Compound, Symmetry, Case, Functional, Remark, Result
amorphous (Ta2O5)0.504(GeO2)0.45(Ga2O3)0.047, -, -, ML-r2SCAN+rVV10, a learned potential made the glass, formation energy per atom (E_form) -2.63 eV per atom
ordered Ti0.25Hf0.75O2, "Immm, orthorhombic", -, ML-r2SCAN, -, effective mass of electrons 4.1 m_0
C6H6CdN4, "P-1, triclinic", -, ML-r2SCAN+rVV10, -, "Tr(κL)/3 of the isotopically pure material at 300 K (BTE, r2SCAN functional) 1.17 W m⁻¹ K⁻¹"
CuMg2InTe4, "I-4, tetragonal", -, ML-HSE06, -, high-frequency dielectric constant ε∞ 6.81
amorphous (Al2O3)0.338(ZrO2)0.561(P2O5)0.101, -, -, ML-r2SCAN+rVV10, a learned potential made the glass, Young's modulus of elasticity 123 GPa
Mg3IrW, "Pm-3m, cubic", -, ML-r2SCAN, -, αV/3 at 300 K 10.5 ppm/°C
HfCuGeAs(112) surface, "P4/nmm, tetragonal", -, ML-r2SCAN, -, electron work function 4.48 eV
InSbSe, "Pm, monoclinic", "neutral In monovacancy, at the In-rich extreme", ML-r2SCAN+rVV10, -, energy of formation 2.13 eV
Sr7La2Pb2F24, "P21/c, monoclinic", -, ML-r2SCAN, -, εs 11.3
ZrMo2 on AlGaAs2(001), -, -, ML-r2SCAN, -, interfacial energy 0.21 J/m2
LaRu4Sb12, Im-3, (100) surface, ML-r2SCAN, -, surface energy per unit area 0.92 J/m2
Sr2LaTaO6, Pc, (010) surface, an ML model of the study of adsorption in HSE06 (starting from r2SCAN's structures), -, NH3 adsorption energy (HSE06) -1.02 eV